Machine-learning estimates, not calculations

Task: estimate the surrogate HSE06 result for B on Hf's site next to Fe on Hf's site in monoclinic HfO2 (P21/c) (remark: shallow levels aren't counted).
Answer: transition level below conduction band (-3/-4) 0.12 eV